Compound  Symmetry  Method  Resistivity–mean free path product (ρλ) [×10⁻¹⁶ Ω m²]
intermetallic CaYPt2Zn  I-4m2, no. 119  ML-r²SCAN  16.9
ThSiGeAu2  I4/mmm, no. 139  ML-r²SCAN  24.1
barium lanthanum sulfide (BaLa4S5)  C2/m, no. 12  ML-r2SCAN+rVV10  18.5
chromium magnesium selenide (CrMgSe2)  R-3m, no. 166  ML-r²SCAN  38.7
copper sulfide (Cu3S4)  P63/m, no. 176  ML-r²SCAN  21.6
intermetallic La3Ru  Pnma, no. 62  ML-r²SCAN  30.1
Zr3NiIr2SnGa2  Amm2, no. 38  ML-r²SCAN  30.1
platinum gold oxide (Pt3AuO6)  Cmmm, no. 65  ML-r²SCAN  37.6
Y2AlIn  Cmcm  ML-r²SCAN  26.7
AsTi3Cu4  R-3m, no. 166  ML-r²SCAN  22.7
Sr2PtClN  P4/mmm, no. 123  ML-r²SCAN  40.3
intermetallic LaIrSn  Pnma, no. 62  ML-r²SCAN  24.3